Machine-learning estimates, not calculations

Q: What does ML-estimated hybrid DFT (HSE06) give for a Sc–Fe defect pair (Sc(Hf)–Fe(Hf)) in baddeleyite-type hafnia (remark: shallow levels aren't counted)?
A: The (−/2−) double acceptor level above the valence band is 1.41 eV.

Task: estimate the ML-hybrid DFT (HSE06) result for vacancy-assisted diffusion of substitutional Na on C sites in SiC (silicon carbide) [P6_3mc, no. 186] (4H, charge state -1).
Answer: migration barrier 4.57 eV

Task: estimate the ML-estimated hybrid DFT (HSE06) result for an interstitial vanadium atom neighboring C incorporated on the O sublattice in θ-aluminum oxide [C2/m, no. 12].
Answer: binding energy of the complex for Fermi energy at the valence band edge (positive = bound) -2.58 eV